Approximate values from a learned model for known or invented materials

When the point defect V_Ag in Ag4Mo3O16Rb4W (P-1, no. 2) is calculated with ML-r2SCAN with HSE06 band edges (remark: further charges may be stable), the transition level above valence band (0/-1) is 1.05 eV.

When Co(0001) on rutile-type TiO2(101) is calculated with ML-r2SCAN+rVV10 with HSE06 band edges, the electron barrier is 0.54 eV.

When amorphous Hf57In22Ni21 oxide is calculated with ML-r2SCAN+rVV10 (remark: a learned potential made the glass), the Young's modulus is 132 GPa.

When Al3Zn4Hg2Au3Se12 (P-1) is calculated with ML-r²SCAN, the electronic permittivity is 7.38.

We ran ML-DFT-LDA on the (103) surface of Mg5In2Au (Cmme) and found that its work function is 3.98 eV.

We ran ML-r2SCAN+rVV10 with HSE06 band edges on a Cmcm BaPdS2(110)/Fm-3m Be2C(111) heterostructure and found that its valence offset (film less substrate) is -0.78 eV.

We ran ML-r²SCAN on SiSr2Zn3 (Imm2, no. 44) and found that its bulk modulus is 45.3 GPa.

When BaNi8P4 (I4/m, no. 87) is calculated with ML-r²SCAN, the bulk modulus is 156 GPa.